Approximate values: calculated results with some random noise added.

The metastable (+/0) level relative to the valence band maximum that approximate r²SCAN assigns to O at the P position neighboring Si at the Ga position in zinc-blende GaP is about 0.41 eV.
As for Sc at the Hf position neighboring Ta at the Hf position in ordered Hf₀.₅Zr₀.₅O₂ (Pc, #7, ordered arrangement of the alloy atoms), the metastable (-/2-) level relative to the valence band maximum with approximate HSE06 comes out at about 5.7 eV.
Going by approximate r²SCAN, the metastable (3-/4-) level relative to the valence band maximum for the Hf vacancy in monoclinic HfO₂ (P2₁/c, #14) (remark: v_Hf(-4) may not be converged) should be about 1.36 eV.
Here the metastable (0/-) level relative to the valence band maximum for Al on Si's site next to interstitial H in ZrSiO4 (I41/amd) is given by approximate HSE06 as about 6.41 eV.
System: Y at the Al position neighboring the Al vacancy in alpha-Al₂O₃ (R3̄c, #167) (remark: Y_Al–v_Al can rearrange into a lower defect); functional: approximate HSE06; metastable (-/2-) level relative to the valence band maximum: 2.2 eV.
Method: approximate r²SCAN; property: metastable (+/0) level relative to the valence band maximum; structure: Ge at the Al position in sapphire (Al₂O₃); value: 4.63 eV.
The approximate HSE06 prediction for the metastable (-/2-) level relative to the valence band maximum of Al at the Si position neighboring a H interstitial defect in 4H-SiC is about 1.4 eV.
